# ML estimates for materials that may not exist (not calculations)

| formula | symmetry | method | result |
|---|---|---|---|
| tetragonal Tl2Ge2O7 | P43212 | ML-r2SCAN | mean linear CTE at room temperature 5 ppm/°C |
| Sr2BiIn5 | Cmcm | ML-r2SCAN | formation energy per atom -0.5 eV/atom |
| RbMgInSb2 | C2/m | ML-HSE06 | predicted band gap 0.9 eV |
| trigonal LiBaScF6 | P-31c | ML-r2SCAN | predicted band gap 7.6 eV |